Surrogate-model predictions

When the SrGa4(112)/monoclinic Al2O3(100) interface is calculated with ML-r2SCAN+rVV10 (remark: this method failed a lab check: work of separation), the ideal work of separation is 0.47 J/m2.